# A fitted model's guesses for known or invented materials (not calculations)

With ML-r2SCAN meta-GGA, we obtain for monoclinic Pd27In3Ti2Zr22 [P2/m, no. 10] a bulk resistivity × electron mean free path of 22.2 ×10⁻¹⁶ Ω m².